Surrogate-model predictions for real and hypothetical materials (not calculations).

MoPt2Si3 on N-terminated diamond(001); ML-r2SCAN with HSE06 band edges (remark: this method failed a lab check); electron barrier: 3.27 eV
monolayer SnS supported on Tl(0001); ML-r2SCAN+rVV10 with HSE06 band edges (remark: this method failed a lab check); electron barrier: 0.63 eV